Estimates, from a fitted model

For each compound: ML-estimated thermal conductivity κ [W/(cm K)]; ML-estimated Debye characteristic temperature [K]
Sr0.6Ba2.4GeO5: 0.013, 321
Mn12Sb7Hf2: 0.033, 275
Bi2H3Cl3Br6: 0.0048, 134
CaCuGe4O10: 0.033, 440
Tb2SnS2N2: 0.033, 303
Sm0.92Nd0.08Mn2Si2: 0.071, 437
Ta0.591Nb0.394S2: 0.11, 263
Ca6Cr3Sb2As8: 0.014, 249
Ag1.14Cu1.86PS4: 0.0075, 283
KAgI2: 0.0041, 119
HgRh2S4: 0.040, 242
Fe3TaO7 (Fm-3m, #225): 0.047, 491
Al0.54In0.46N: 0.26, 575
ZrIrP (F-43m, #216): 0.075, 361
TeAgS2 (R3m): 0.0062, 158
NiCuS2: 0.074, 303